Rough figures, taken from calculations and perturbed at random.

With approximate r2SCAN, the segregation energy (from the interior of Ge) for Pb_Ge at the GaAs/Ge(001) heterointerface (0.78×10¹⁴ cm⁻²) is about -0.25 eV.
Turning to Zn incorporated on Ga or In sites at the In$_{0.25}$Ga$_{0.75}$N/GaN(0001) heterojunction interface (2.85×10¹⁴ cm⁻²), the approximate r2SCAN segregation energy (from the interior of GaN) amounts to about -0.11 eV.
The value we adopt for the approximate r2SCAN migration barrier (within the (1 0 0) plane) of Pd$_\text{i}$ diffusion in hafnium(IV) oxide (No. 14, monoclinic, q=0) is about 2.62 eV.
For the electron barrier from the first layer into the second for GaAs/GaP$_{0.875}$Sb$_{0.125}$, strained to GaAs (001), the approximate HSE06 + spin-orbit coupling value is 0.1 eV.
The approximate HSE06 + spin-orbit coupling data give the electron barrier from the first layer into the second for In0.625Al0.375As0.5Sb0.5/Al0.1875Ga0.8125Sb on Al0.1875Ga0.8125Sb(001) as 0.22 eV.
For the boron dopant at void site 1, surrounded by 2 Ti and 4 Si atoms, in an amorphous Ti$_{0.50}$Si$_{0.50}$ contact layer on silicon (wide sample 8), the approximate HSE06 + spin-orbit coupling shift of the electron barrier is about 0.04 eV.
For the binding energy (positive if they attract) (Hf_Al(-1) + Hf_Al(0) → Hf_Al–Hf_Al(-1)) for a pair made of a hafnium-for-aluminum substitution and a hafnium-for-aluminum substitution in sapphire (aluminum(III) oxide), the approximate PBE0 value is about 2.40 eV.
The approximate r2SCAN data give the lowest energy found relative to the nearest pair (charge 0, 3.53 Å apart) for a pair made of a nitrogen-for-oxygen substitution and a phosphorus-for-silicon substitution in hafnium(IV) silicate (No. 141) as about 0.94 eV.
Property: binding energy (positive if they attract) (between neutral defects); system: a pair made of a scandium-for-hafnium substitution and a hydrogen interstitial in monoclinic hafnium(IV) oxide; approximate HSE06 value: about 5.60 eV.
The approximate r2SCAN partition energy (inside Ge less inside Si) for an interfacial Mg_Ge or Mg_Si defect in the Ge/Si(110) heterostructure (1.59×10¹⁴ cm⁻²) is -1.07 eV.
For a pair made of a beryllium-for-gallium substitution and a silicon-for-antimony substitution in zinc-blende gallium(III) antimonide, the approximate r2SCAN lowest energy found relative to the nearest pair (charge -2, 5.09 Å apart) is -0.3 eV.
